Rough figures, taken from calculations and perturbed at random.

For the Li2O(111)/NbBO4(100) heterojunction, approximate r2SCAN+rVV10 with HSE06 band edges gives the valence band step from NbBO4 to Li2O as -0.06 eV.
The entry for the Ba2ZnN2(001)/Ge(100) heterojunction records the approximate r2SCAN+rVV10 with HSE06 band edges valence band step from Ge to Ba2ZnN2 as about -1.13 eV.
Method: approximate r2SCAN+rVV10 with HSE06 band edges; property: valence band step from AgSbF6 to BaSe; structure: the BaSe(100)/AgSbF6(100) heterojunction; value: about 2.41 eV.
The predicted valence band step from ThNiSn to Gd3BiO3 for C2/m Gd3BiO3(100) on F-43m ThNiSn(110) (remark: 4f levels left out), using approximate r2SCAN+rVV10 with HSE06 band edges, is 0.35 eV.
The approximate r2SCAN+rVV10 with HSE06 band edges result for the valence band step from SnO2 to SrCaGe of the SrCaGe(001)/SnO2(100) heterojunction is 3.46 eV.
Based on approximate r2SCAN+rVV10 with HSE06 band edges, the valence band step from CdZnTe2 to HoAuSn for the HoAuSn(100)/CdZnTe2(100) [zincblende (110)] heterojunction (remark: 4f levels left out) is estimated at about 0.9 eV.
We consider the t-ZrO2(100)/Bi2Se3O10(100) heterojunction, for which the approximate r2SCAN+rVV10 with HSE06 band edges valence band step from Bi2Se3O10 to ZrO2 is 0.31 eV.
In approximate r2SCAN+rVV10 with HSE06 band edges, the valence band step from HfSiO4 to GaSb associated with the GaSb(110)/HfSiO4(100) heterojunction is 4.63 eV.
